Importantly, the ML-estimated volume per atom of HgMnC4N4O4 is 16.67 Å³.
Importantly, the ML-estimated volume per atom of AlCdPS is 22.6 Å³.
Importantly, the ML-estimated volume per atom of K3Sb11 is 35.1 Å³.
Importantly, the ML-estimated volume per atom of Sn2Sr3As4 (C2/m) is 29.0 Å³.
Importantly, the ML-estimated volume per atom of SnAgK3O4 is 19.72 Å³.
Importantly, the ML-estimated volume per atom of CdNdRbSe3 is 30.8 Å³.